About these data: all values are estimated by a machine-learned model of the named method and are neither calculated nor measured. Some random noise has been added.

This section concerns Au (001) bonded to TaN-ended ε-Fe2N-type Ta<sub>2</sub>N (10-11) with titanium at a coverage of 2/3 ML in between (remark: not checked against measurements), whose film-substrate work of separation (including relaxation, with the impurity remaining on the surface where it is more stable) in ML-r²SCAN is 4.0 J m-2.
This section concerns a substitutional Br impurity neighboring a substitutional W impurity in Ge (germanium), whose binding energy (positive if they attract) (between neutral defects) in ML-HSE06 is 1.7 eV.
ML-r²SCAN puts the bulk-to-interface transfer energy (dopant energy at the best interface site minus that in the semiconductor) for HfGe<sub>2</sub> on Si (001) with an extra copper atom between lattice sites at the interface (remark: an idealized interface) at about -1.12 eV.
Note that the ML-HSE06 association energy (neutral pair from neutral constituents, energy released on pairing) for a pair made of a lithium-for-germanium substitution and a nitrogen-for-silicon substitution (LiGe–NSi) in zincblende Si0.5Ge0.5 (ordered mixed crystal) is 2.89 eV.
ML-r²SCAN predicts the relaxed separation energy per unit area for orthorhombic perovskite-type LaScO<sub>3</sub> (010) covered first with 1/3 ML of boron and then with Nb (110) (remark: not checked against measurements) to be 1.9 J m-2.
The ML-HSE06 binding energy Eb (energy cost of separating the pair) for neutral pair from neutral constituents for fluorine substituting for oxygen complexed with tungsten substituting for zirconium (FO–WZr) in monoclinic zirconium(IV) oxide is about 3.1 eV.
For the (Moᵢ–Cu_Sc) defect complex in cubic scandium oxide, the ML-HSE06 E_bind (energy cost of separating the pair) for neutral pair from neutral constituents is 5.3 eV.
The ML-r²SCAN value of the work of separation after relaxation for Pt (111)/wurtzite-type ZnO (11-20) with carbon at 2.3 atoms per nm² between film and substrate (remark: not checked against measurements) is 1.42 J m-2.
The table lists the ML-r²SCAN impurity-modified work of separation for Al (111) on CrB-type TaB (111) with an amount of hydrogen equivalent to 0.38 ML where the two meet (remark: not checked against measurements) as about 1.9 J m-2.
ML-HSE06 puts the binding energy (energy cost of separating the pair) for neutral defects for antimony substituting for carbon complexed with chlorine substituting for carbon in 3C-silicon carbide (F-43m) at about -0.2 eV.
Density functional theory with ML-r²SCAN puts the relaxed work of separation (impurity left on the energetically preferred surface) for W (110) on TaN (110) (rock salt type) with sulfur at 1/4 monolayer coverage where the two meet (remark: not checked against measurements) at about 1.8 J m-2.
The Eb (energy cost of separating the pair) for neutral defects obtained with ML-HSE06 for a complex of yttrium replacing germanium and bismuth replacing silicon in zinc blende SiGe (long-range-ordered alloy) is 1.9 eV.
